Q: What does ML-r²SCAN give for glassy P0.63Zr0.29B0.08 (remark: a learned potential made the glass)?
A: The ΔE_form is -0.74 eV atom⁻¹.

Task: estimate the ML-r2SCAN+rVV10 result for amorphous Ga60Ge32Zn8 oxide (remark: a learned potential made the glass).
Answer: ΔE_form -1.87 eV atom⁻¹

Q: What does ML-r2SCAN+rVV10 give for amorphous Zn16Sb8Te66Se10 (remark: a learned potential made the glass)?
A: The ΔE_form is -0.09 eV atom⁻¹.

Q: What does ML-r2SCAN+rVV10 give for amorphous La38Se62 (remark: a learned potential made the glass)?
A: The ΔE_form is -1.91 eV atom⁻¹.